ML estimates for materials that may not exist (not first-principles results).

compound & space group & theory & remark & result \\
\hline
La11Ga3Si9Ni11 & No. 160 & ML-r²SCAN & - & bulk modulus 87 GPa \\
largely disordered RuSc gate on amorphous Al2O3 & - & ML-r²SCAN & a learned potential made the glass & unrelaxed work of separation 4.4 J/m² \\